Calculated results with some random noise added

{"formula": "bixbyite Y2O3", "case": "nearest-neighbor pair of a Si atom occupying an Y site and Si in place of one Y atom", "xc": "approximate HSE06", "charge-conserving binding energy for Si_Y(+1) + Si_Y(+2) → Si_Y–Si_Y(+3) [eV]": 0.26}